Machine-learning estimates, not calculations

* monoclinic CuAl(112̄)/antiperovskite Ti₃InN(100) interface: estimated r²SCAN+rVV10 ideal work of separation 2.7 J/m²